PdRb2IBr2Cl (Pmm2, #25)
functional: ML-r2SCAN+rVV10 shifted to the HSE06 gap
birefringence in the long-wavelength limit: 0.36

ZrTiSbO6 (Cmcm, #63)
functional: ML-r2SCAN+U shifted to the HSE06 gap
birefringence in the long-wavelength limit: 0.39

Ba2GeAs4O10 (P42/mbc)
functional: ML-r2SCAN+rVV10 shifted to the HSE06 gap
birefringence in the long-wavelength limit: 0.047

C10H12As3 (C2/m, #12)
functional: ML-r2SCAN+rVV10 shifted to the HSE06 gap
birefringence in the long-wavelength limit: 0.29

Rb2NbSeBr5 (I4mm)
functional: ML-r2SCAN+rVV10 shifted to the HSE06 gap
birefringence in the long-wavelength limit: 0.157

Ti3Lu2N6O24 (R3, #146)
functional: ML-r2SCAN shifted to the HSE06 gap
birefringence in the long-wavelength limit: 0.0181

SrNpP2O8 (C2/m, #12)
functional: ML-r2SCAN+U shifted to the HSE06 gap
birefringence in the long-wavelength limit: 0.050

FeY2Li2S5 (P3m1, #156)
functional: ML-r2SCAN shifted to the HSE06 gap
birefringence in the long-wavelength limit: 0.113